Approximate values from a learned model for possibly hypothetical materials (not calculations).

At the ML-r2SCAN level, the Pb–Zr antisite pair in PbZrO$_3$ (lead(II) zirconate) [No. 62] (charge: 0) shows a swap energy ΔE$_{swap}$ for two nearby atoms of 2.4 eV.

At the ML-r2SCAN level, the Cs–As antisite pair in CsAs$_5$S$_8$ [No. 8] (charge: 0) shows a swap energy ΔE$_{swap}$ for two nearby atoms of 1.8 eV.

At the ML-r²SCAN+rVV10 level, the As–Zr antisite pair in Zr$_4$As$_3$ [No. 220] (charge: 0) shows a swap energy ΔE$_{swap}$ for two nearby atoms of 4.7 eV.

According to ML-r²SCAN+rVV10, the Se–Ge antisite pair in GeSe$_2$ (germanium(IV) selenide) [No. 164] (charge: 0) has a swap energy ΔE$_{swap}$ for two nearby atoms of 2.0 eV.

According to ML-r2SCAN, the Sr–Ni antisite pair in SrNi$_2$ [No. 164] (charge: 0) has a swap energy ΔE$_{swap}$ for two nearby atoms of 3.3 eV.

According to ML-r²SCAN+rVV10, Ta and O on each other's sites in C14H12AlTa5O8 [Aea2] (charge: 0) has a swap energy ΔE$_{swap}$ for two nearby atoms of 7.6 eV.

At the ML-r²SCAN+rVV10 level, the Al–S antisite pair in CaAl$_2$S$_4$ (calcium thioaluminate) [No. 66] (charge: 0) shows a swap energy ΔE$_{swap}$ for two nearby atoms of 7.8 eV.

According to ML-r2SCAN, the Ni–Tm antisite pair in Y$_3$Ni$_2$Tm$_2$Ge$_4$ [No. 71] (charge: 0) has a swap energy ΔE$_{swap}$ for two nearby atoms of 3.2 eV.

At the ML-r2SCAN level, the S–Hg antisite pair in HgS$_2$O$_7$ [No. 2] (charge: 0) shows a swap energy ΔE$_{swap}$ for two nearby atoms of 4.1 eV.

At the ML-r²SCAN+rVV10 level, the Ba–Sn antisite pair in SnBaTe$_2$ [No. 160] (charge: 0) shows a swap energy ΔE$_{swap}$ for two nearby atoms of 0.0 eV.

At the ML-r2SCAN level, Nb and Hf on each other's sites in Hf4Nb2O13 [Ima2] (charge: 0) shows a swap energy ΔE$_{swap}$ for two nearby atoms of 0.9 eV.

At the ML-r²SCAN+U level, the Ti–Ni antisite pair in Ni$_2$TiO$_4$ (nickel orthotitanate) [No. 227] (charge: 0) shows a swap energy ΔE$_{swap}$ for two nearby atoms of 1.4 eV.

At the ML-r²SCAN+rVV10 level, the Y–Ti antisite pair in Y$_6$TiSb$_5$PdS$_5$ [No. 156] (charge: 0) shows a swap energy ΔE$_{swap}$ for two nearby atoms of 1.0 eV.

According to ML-r2SCAN, the Mg–Mo antisite pair in MgMoO$_4$ (magnesium molybdate) [No. 13] (charge: 0) has a swap energy ΔE$_{swap}$ for two nearby atoms of 4.2 eV.

According to ML-r2SCAN, the V–Ag antisite pair in V$_6$Ag$_7$ [No. 166] (charge: 0) has a swap energy ΔE$_{swap}$ for two nearby atoms of 0.7 eV.

According to ML-r2SCAN, the Al–B antisite pair in Al$_7$BN$_8$ [No. 8] (charge: 0) has a swap energy ΔE$_{swap}$ for two nearby atoms of -0.9 eV.

According to ML-r2SCAN, C and Os on each other's sites in Zr2Os3C3 [I4/mcm] (charge: 0) has a swap energy ΔE$_{swap}$ for two nearby atoms of 5.5 eV.

At the ML-r2SCAN level, Mg and Sc on each other's sites in Mg2Sc2O5 [R-3m] (charge: 0) shows a swap energy ΔE$_{swap}$ for two nearby atoms of 0.4 eV.

According to ML-r2SCAN, the Mg–Zr antisite pair in Zr$_5$Mg$_3$ [No. 193] (charge: 0) has a swap energy ΔE$_{swap}$ for two nearby atoms of 0.5 eV.

At the ML-r2SCAN level, the Pu–Se antisite pair in Rb$_2$PuZn$_4$As$_2$Se$_4$ [No. 79] (charge: 0) shows a swap energy ΔE$_{swap}$ for two nearby atoms of 4.7 eV.

At the ML-r2SCAN level, Mn and V on each other's sites in V6MnAl [Amm2] (charge: 0) shows a swap energy ΔE$_{swap}$ for two nearby atoms of -0.1 eV.

At the ML-r²SCAN+U level, the Y–Cr antisite pair in YCrF$_6$ [No. 12] (charge: 0) shows a swap energy ΔE$_{swap}$ for two nearby atoms of 2.2 eV.

According to ML-r2SCAN, the Ge–Fe antisite pair in LaFe$_2$Ge$_2$ [No. 139] (charge: 0) has a swap energy ΔE$_{swap}$ for two nearby atoms of 2.1 eV.

At the ML-r²SCAN+U level, the Ni–Bi antisite pair in BiNiO$_3$ (bismuth nickel oxide) [No. 11] (charge: 0) shows a swap energy ΔE$_{swap}$ for two nearby atoms of 1.7 eV.